* Hg<sub>0.375</sub>Cd<sub>0.625</sub>S<sub>0.0625</sub>Se<sub>0.9375</sub>/ZnSe<sub>0.1875</sub>Te<sub>0.8125</sub> interface on a (110) CdS substrate: ML-HSE06+SOC (remark: this method failed a lab check) E<sub>v</sub>(Hg<sub>0.375</sub>Cd<sub>0.625</sub>S<sub>0.0625</sub>Se<sub>0.9375</sub>) - E<sub>v</sub>(ZnSe<sub>0.1875</sub>Te<sub>0.8125</sub>) -0.4 eV